Estimates for ideal, clean interfaces

YCu5(10-10) [P6/mmm] on InOF(100) [Fddd] by ML-estimated r2SCAN+rVV10 (remark: this method failed a lab check: work of separation) => work of separation 3.6 J/m²
Cmcm TiSi2(010) on P63mc MoN(10-10) by ML-estimated r2SCAN+rVV10 => work of separation 3.3 J/m²
RbH(110) [Fm-3m] on CsO(010) [Immm] by ML-estimated r2SCAN+rVV10 => work of separation 0.3 J/m²
LaH2(110) [Fm-3m] on ScF3(110) [Pm-3m] by ML-estimated r2SCAN+rVV10 (remark: this method failed a lab check: work of separation) => work of separation 0.9 J/m²
PtCoO2(01-12) [R-3m] on HfH2(101) [I4/mmm] by ML-estimated r2SCAN+rVV10 => work of separation 2.9 J/m²
HoMg(110) [Pm-3m] on FeRh(110) [Pm-3m] by ML-estimated r2SCAN+rVV10 => work of separation 3.1 J/m²
W(110) [Im-3m] on NbN(100) [Fm-3m] by ML-estimated r2SCAN+rVV10 => work of separation 3.7 J/m²
P63/mmc Mg(10-11) on R-3m CuFeO2(01-12) by ML-estimated r2SCAN+rVV10 (remark: this method failed a lab check: work of separation) => work of separation 1.5 J/m²
Im-3m Fe(110) on Ccce AuSn4(001) by ML-estimated r2SCAN+rVV10 => work of separation 2.6 J/m²
P42/mnm TiO2(101) on Pnma SnSe(100) by ML-estimated r2SCAN+rVV10 => work of separation 0.4 J/m²
Ga(010)/Sc-terminated aluminium diboride-type ScB2(0001) stack by ML-estimated r2SCAN+rVV10 (remark: this method has passed no lab check, and failed one on pairs that react) => work of separation 2.9 J/m²
Cd(0001)/rock salt-type TiN(001) stack by ML-estimated r2SCAN+rVV10 (remark: this method has passed no lab check, and failed one on pairs that react) => work of separation 0.9 J/m²
NiAs(10-10) [P6_3/mmc] on KH(100) [Fm-3m] by ML-estimated r2SCAN+rVV10 (remark: this method failed a lab check: work of separation) => work of separation 0.4 J/m²
Pd2Ge(11-21) [P-62m] on TaRuSb(110) [F-43m] by ML-estimated r2SCAN+rVV10 (remark: this method failed a lab check: work of separation) => work of separation 2.7 J/m²
Ir2P(100) [Fm-3m] on La(100) [Fm-3m] by ML-estimated r2SCAN+rVV10 => work of separation 4.5 J/m²
CoSi2(111) [Fm-3m] on Ag3PS4(010) [Pmn2_1] by ML-estimated r2SCAN+rVV10 (remark: this method failed a lab check: work of separation) => work of separation 1.2 J/m²
Nb3Sn(110) [Pm-3n] on Mg(10-10) [P6_3/mmc] by ML-estimated r2SCAN+rVV10 => work of separation 2.6 J/m²
Mo3Al2C(100) [P4_132] on BaBr2(100) [Pnma] by ML-estimated r2SCAN+rVV10 (remark: this method failed a lab check: work of separation) => work of separation 0.8 J/m²
TiRu(110) [Pm-3m] on YMg(110) [Pm-3m] by ML-estimated r2SCAN+rVV10 => work of separation 3.1 J/m²
Pmmn Cu3Al(100) on R-3m CdCl2(0001) by ML-estimated r2SCAN+rVV10 (remark: this method failed a lab check: work of separation) => work of separation 0.2 J/m²
PaN(100) [Fm-3m] on SrPd5(10-10) [P6/mmm] by ML-estimated r2SCAN+rVV10 => work of separation 4.1 J/m²
ZnSnAs2(110) [I-42d] on ScAlN2(110) [Pmc2_1] [wurtzite (10-10)] by ML-estimated r2SCAN+rVV10 => work of separation 1.1 J/m²
Sr3Sn2O7(100) [Cmcm] on SnF4(001) [I4/mmm] by ML-estimated r2SCAN+rVV10 => work of separation 0.4 J/m²
Pb(111) [Fm-3m] on PtGe(001) [Pnma] by ML-estimated r2SCAN+rVV10 => work of separation 1.5 J/m²